Crystal	Symmetry	Theory	Universal anisotropy
Ho2Ni2Al	Immm	ML-r²SCAN	0.59
Mg2NiCd3	P63/mmc	ML-r²SCAN	0.252
Ca4Pd5Al	No. 123	ML-r²SCAN	0.37
CaSc6TlOs4	P-3m1	ML-r²SCAN	0.82
Sr4Cu7NiO12	No. 173	ML-r²SCAN	1.16
Ag2GaBTe4	Pnma	ML-r²SCAN	0.38
Mg7Cd2O9	No. 71	ML-r²SCAN	0.118
Ge12H26Br2N2O2	No. 2	ML-r2SCAN+rVV10	2.35
WRuFe	No. 62	ML-r²SCAN	0.96
Cr3Co	No. 63	ML-r²SCAN	0.164
Mg2GaAg	No. 123	ML-r²SCAN	2.56
Ca4Te3S	Cmmm	ML-r2SCAN+rVV10	0.38
NbCu3	No. 139	ML-r²SCAN	2.04
InGe4Au15	No. 12	ML-r²SCAN	2.21
ZnFe2F10	Pc	ML-r2SCAN+U	2.46
KLiZnO2	No. 12	ML-r2SCAN+U	0.68
TeCaPt4	No. 216	ML-r²SCAN	0.31
KPt4P6	No. 38	ML-r²SCAN	1.22
La4Si3	No. 220	ML-r²SCAN	0.171
C14H10ClNO3S	No. 2	ML-r2SCAN+rVV10	5.0
Ba3O2F2	No. 14	ML-r²SCAN	0.64
Si10H11NO8Sr	No. 4	ML-r2SCAN+rVV10	1.37
ScRu5Al4	No. 67	ML-r²SCAN	0.073
U2AuSn	P4/mmm	ML-r²SCAN	1.12